About these data: all values are estimated by a machine-learned model of the named method and are neither calculated nor measured. Some random noise has been added.

Modelling the complex formed by a substitutional Ru atom and a substitutional Mo atom in diamond cubic Si (No. 227) with estimated HSE06, one finds that the E_bind (neutral pair from neutral constituents, energy released on pairing) is 1.1 eV.
For interstitial Mn held at the dopant-decorated vacancy SV in Si (remark: all defects neutral), the estimated HSE06 binding energy of the added interstitial is 3.0 eV.
Question: For Hf at an interstitial site attached to a monovacancy with three S substituted in its first shell in diamond cubic Si (Fd-3m), what is the attachment energy (one extra neutral interstitial joining a neutral cluster, positive if bound) in estimated HSE06? Answer: 2.9 eV.
The estimated HSE06 data give the complex binding energy for neutral pair from neutral constituents (positive = bound) for the complex formed by a Se dopant on a Ge site and a Mn dopant on a Si site (Se$_{\mathrm{Ge}}$–Mn$_{\mathrm{Si}}$) in zinc-blende Si$_{0.5}$Ge$_{0.5}$ (ordered alloy) as about 2.5 eV.
Method: estimated HSE06; property: binding energy (positive if they attract) (between neutral defects); structure: Nb on Si's site next to Ru on Si's site in diamond cubic Si (Fd-3m); value: 1.9 eV.
When Ba on Si's site next to Co on Si's site in diamond cubic Si (Fd-3m) is treated with estimated HSE06, the association energy (neutral pair from neutral constituents, energy released on pairing) is 1.6 eV.
In the estimated HSE06 description of the Al-N pair (Al_i–N_Ge) in α-germanium, the binding energy (positive if they attract) (between neutral defects) is about 3.5 eV.
In estimated HSE06, the sequential binding energy (energy with which the preformed neutral cluster holds one further neutral interstitial) associated with the vacancy-centred C2V cluster in diamond cubic Si with one Al atom in an interstitial position attached is about 6.4 eV.
The estimated HSE06 prediction for the binding energy of the complex for neutral pair from neutral constituents (> 0 is attractive) of a substitutional vanadium atom next to a substitutional B atom in Ge (germanium) is 1.15 eV.
In this work, the pairing energy (neutral defects, energy cost of separating the pair) for ruthenium replacing germanium neighboring lanthanum replacing silicon in zinc-blende Si0.5Ge0.5 (atomically ordered alloy) at the estimated HSE06 level is 2.0 eV.
For the complex binding energy (> 0 is attractive) for neutral pair from neutral constituents of a nearest-neighbor Mg_Ge–Sn_Si pair in zinc blende Si0.5Ge0.5 (ordered alloy), estimated HSE06 yields 0.51 eV.
System: interstitial Cr next to interstitial O in diamond cubic Si (Fd-3m); functional: estimated HSE06; binding energy (positive if they attract) (between neutral defects): 0.6 eV.
Evaluating the Eb (> 0 is attractive) for neutral defects for the Ag_i–C_Si complex in zinc-blende Si0.5Ge0.5 (ordered alloy phase) with estimated HSE06 gives about 0.0 eV.
Checked the estimated HSE06 pairing energy for neutral pair from neutral constituents (positive = bound) for a pair made of substitutional B and a F interstitial defect in diamond-cubic Ge and got about 0.38 eV.
With the estimated HSE06 functional, the interstitial binding energy (relative to the existing neutral cluster and a distant neutral interstitial, positive if bound) for the defect in α-germanium made by adding the C_i defect to a complex of one vacancy and three As on adjoining lattice sites works out to about 1.3 eV.
Estimated HSE06 | ruthenium at the silicon position adjacent to interstitial vanadium in zinc-blende SiGe (F-43m, #216, ordered alloy phase) | binding energy (positive if they attract) (between neutral defects) | about 1.8 eV
This section concerns Ag on Ge's site next to interstitial Cu in diamond-cubic Ge (Fd-3m), whose pairing energy (> 0 is attractive) for neutral pair from neutral constituents in estimated HSE06 is about 1.1 eV.
Result for a complex of a substitutional platinum impurity and interstitial aluminum in silicon-I, estimated HSE06 level, E_bind (positive if bound) for neutral pair from neutral constituents: about 2.2 eV.
